Surrogate-model predictions

{"compound": "beta-gallium oxide", "system": "pair made of lanthanum on the gallium site and lanthanum on the gallium site", "method": "ML-estimated DFT-HSE06", "binding energy Eb for La_Ga (q = 0) + La_Ga (q = +1) → (La_Ga-La_Ga) (q = +1) (positive means attraction) [eV]": 0.18}